These calculated values have been blurred a little, so none is exact

{"formula": "alpha-Al2O3", "sg": "R-3c", "case": "F-on-O substitution paired with Hf occupying one Al site at nearest-neighbour distance", "xc": "approximate HSE06", "binding energy of the pair in charge state +2 [eV]": -0.42}